Rough figures, taken from calculations and perturbed at random.

Within approximate HSE, the (+/0) CTL above the VBM for F$_{O}$-N$_{O}$ in rutile GeO$_{2}$ comes to about 2.09 eV.
We consider N$_{O}$-V$_{Mg}$ in periclase (MgO) (remark: N_O–v_Mg can rearrange into a lower defect), for which the approximate HSE E$_{bind}$ (neutral pair from neutral constituents, > 0 is attractive) is about 2.1 eV.
With exchange and correlation described by approximate r²SCAN, the relative energy ΔE at the substitutional Ge site in the third atomic layer of Si$_{0.75}$Ge$_{0.25}$ (main interface site taken as zero) for Be substituting for Ge or Si at the Si/Si$_{0.75}$Ge$_{0.25}$(001) interface (1.66×10¹⁴ per cm²) (remark: the alloy is an ordered stand-in) is 0.13 eV.
Note that the approximate HSE migration energy for two-dimensional diffusion in the (0 0 1) plane for interstitial fluorine (F$_{i}$) diffusion in La$_{2}$O$_{3}$ (P-3m1, hexagonal, charge state -1) is about 1.0 eV.
The value we adopt for the approximate r²SCAN monovacancy formation energy of diffusion of silver-site tantalum via silver vacancies in Ag (Fm-3m, fcc) (remark: The lowest form has the vacancy as far from the guest as the definition allows, so they may repel, and be kept together only by the definition) is about 0.79 eV.
Note that the approximate HSE migration barrier E$_{m}$ in the [0 0 1] direction for diffusion of nitrogen-site phosphorus via nitrogen vacancies in Si$_{3}$N$_{4}$ (P6$_{3}$/m, β-phase, charge state +1) (remark: At the highest saddle the closed shell isn't the lowest electronic state) is about 4.61 eV.
The value we adopt for the approximate r²SCAN+rVV10 with HSE06 band edges n-SBH of the Sc(0001)/CaF$_{2}$(111) interface is about 1.61 eV.
If you need the energy change on moving the impurity from bulk silicon to the interface for an interstitial O atom at the GaP-on-Si(001) interface (0.84×10¹⁴ per cm²), approximate r²SCAN gives about -0.12 eV.
As for N$_{O}$-Sr$_{La}$ in hexagonal La$_{2}$O$_{3}$ (P-3m1) (remark: the host may rearrange around N_O–Sr_La(+1)), the (+/-) CTL above the VBM with approximate HSE comes out at about 2.08 eV.
Our approximate HSE estimate of the metastable (+/0) CTL above the VBM for V$_{N}$-H$_{i}$ in wurtzite AlN is 3.19 eV.
Result for Al_i in the a-Ti$_{0.50}$Si$_{0.50}$ layer of a contact to Si (site 1, coordination 2 Ti + 6 Si, wide sample #3), approximate HSE06 (VASP, unrelaxed) level, segregation energy E$_{seg}$ from the bulk: 0.56 eV.
Approximate r²SCAN predicts the (0/2-) CTL above the VBM for Si on Al's site next to Zr on Al's site in alpha-Al2O3 (R-3c) to be about 6.73 eV.
Evaluating the partition energy in Si$_{0.75}$Ge$_{0.25}$ relative to Si for Ga substituting for Ge or Si at the Si$_{0.75}$Ge$_{0.25}$/Si(001) heterointerface (1.69×10¹⁴ per cm²) (remark: the alloy is an ordered stand-in) with approximate r²SCAN gives -0.1 eV.
We consider MoN on Ge(111) (remark: this method failed its lab check), for which the approximate r²SCAN with HSE06 band edges n-SBH is about 1.03 eV.
Our approximate HSE estimate of the energy of segregation to the interface from within In$_{0.5}$Ga$_{0.5}$P for nitrogen occupying the phosphorus site at the boundary between the In$_{0.5}$Al$_{0.5}$P layer and the underlying In$_{0.5}$Ga$_{0.5}$P(001) (1.55×10¹⁴ per cm²) is about -0.62 eV.
Approximate r²SCAN | Sr$_{La}$-Zr$_{La}$ in hexagonal La$_{2}$O$_{3}$ (P-3m1) (remark: the host may rearrange around Sr_La–Zr_La(-1)) | (0/-) CTL above the VBM | about 4.36 eV
Evaluating the (3-/4-) CTL below the CBM for C on Al's site next to Si on Al's site in α-Al2O3 (R-3c) (remark: C_Al–Si_Al(-3) has rearranged away from the named sites; the host may rearrange around C_Al–Si_Al(-3); C_Al–Si_Al(-4) can rearrange into a lower defect; C_Al–Si_Al(-4) has rearranged away from the named sites; the host may rearrange around C_Al–Si_Al(-4); C_Al–Si_Al(-4) may not be converged) with approximate HSE gives about 0.98 eV.
